Cu3Ca in contact with a-SiO2 | ML-r2SCAN (remark: a learned potential made the glass; this method failed a lab check) | effective metal work function: 3.14 eV
Co3Tl in contact with a-ZrO2 | ML-r2SCAN (remark: a learned potential made the glass; this method failed a lab check) | effective metal work function: 4.17 eV
crystalline NbTa on amorphous HfO2 with 2 O/nm² between them | ML-r2SCAN (remark: a learned potential made the glass; this method failed a lab check) | effective metal work function: 3.80 eV
Ca3Mn in contact with a-SiO2 | ML-r2SCAN (remark: a learned potential made the glass; this method failed a lab check) | effective metal work function: 3.01 eV
Mn3Hf in contact with a-ZrO2 | ML-r2SCAN (remark: a learned potential made the glass; this method failed a lab check) | effective metal work function: 3.88 eV
AuAg in contact with a-Al2O3 | ML-r2SCAN (remark: a learned potential made the glass; this method failed a lab check) | effective metal work function: 4.41 eV
crystalline ScCr on amorphous HfO2 | ML-r2SCAN (remark: a learned potential made the glass; this method failed a lab check) | effective metal work function: 3.40 eV
crystalline Tl3TiN4 in contact with a-Al2O3 | ML-r2SCAN (remark: a learned potential made the glass; this method failed a lab check) | effective metal work function: 4.10 eV